Estimates, from a fitted model

Each compound, then its ML-estimated volume per atom [Å³]
Pr₄CBr₆O, 28.0
Mg₃ReC₇, 11.86
GaH4C4S3N2, 14.60
SiCd, 20.3
Fe2.16Co0.84Sn2S2, 16.00
BeNiN, 8.76
Cr2HgP2WO11, 12.77
rhodium(III) bromide (C2/m), 25.6
Cs₃SiO₃(NH₂), 18.98
LiH₇C₅S₂O₄, 10.99
SrSiPd₂.₅₂S₀.₄₈, 18.32
LaC₅O₈, 14.27
Rb₂NaFeC₆N₆, 18.25
Pr₆As₁₇Ni₆, 19.32
ZnGe4H6C2I4, 22.1
LiBa2Al(CN2)4 (C2/c), 14.30
Na₄Zr₂Te₅, 29.4
KAl5H12Ru3O10, 10.35
EuHfS₃ (Pnma), 22.4
Sn₃Cu₂, 20.2
Sr2Y(CoO2)4, 12.64
K2Tb2As2Se9 (Pnma), 28.0
Co₀.₆Pd₀.₄As₃, 18.04
NaSi₆H₄SO₂F₃, 16.09
AsCl3O8, 16.60
MnH₄C₂, 8.76
Al3ErLa4MoO15, 12.59
CsCoC₄O₄ (C2/c), 20.0
MoOsGa₁₄, 17.50
Ba₂Sr₂EuMn₃O₈, 15.38
LiH6F4N2Cl, 9.79
Ba₂Y₂Cu₃Te₈, 29.7